Within ML-HSE06 + SOC, the Hg0.125Zn0.875Se0.9375Te0.0625–Zn0.3125Mg0.6875S0.5Se0.5 heterointerface (substrate: AlP(110)) (remark: this method failed a lab check) is found to have a conduction band offset (second layer relative to the first layer) of 0.42 eV.
the GaAsP (25% P)–InGaP (31.25% In) heterointerface (substrate: GaAs(001)) was studied in ML-HSE06 + SOC (remark: this method failed a lab check), where its conduction band offset (second layer relative to the first layer) equals 0.12 eV.
InAs0.25P0.75/In0.4375Al0.125Ga0.4375As0.5P0.5 on AlAs0.9375P0.0625(110) was studied in ML-HSE06 + SOC (remark: this method failed a lab check), where its conduction band offset (second layer relative to the first layer) equals 0.34 eV.
the ZnSSe (12.5% Se)–In0.3125Al0.1875Ga0.5P heterointerface (substrate: Si(001)) was studied in ML-HSE06 + SOC (remark: this method failed a lab check), where its conduction band offset (second layer relative to the first layer) equals 0.01 eV.
Within ML-HSE06 + SOC, In0.1875Ga0.8125P/In0.125Al0.0625Ga0.8125As on InP(001) (remark: this method failed a lab check) is found to have a conduction band offset (second layer relative to the first layer) of -0.31 eV.
the InAsSb (12.5% Sb)–InAlSb (6.25% In) heterointerface (substrate: InAs(110)) was studied in ML-HSE06 + SOC (remark: this method failed a lab check), where its conduction band offset (second layer relative to the first layer) equals 1.28 eV.
Within ML-HSE06 + SOC, Si0.28125Ge0.71875/AlP on GaAs(001) (remark: this method failed a lab check) is found to have a conduction band offset (second layer relative to the first layer) of -0.40 eV.
the SiGe (50% Ge)–SiGe (46.875% Ge) heterointerface (substrate: Si0.78125Ge0.21875(001)) was studied in ML-HSE06 + SOC (remark: this method failed a lab check), where its conduction band offset (second layer relative to the first layer) equals -0.01 eV.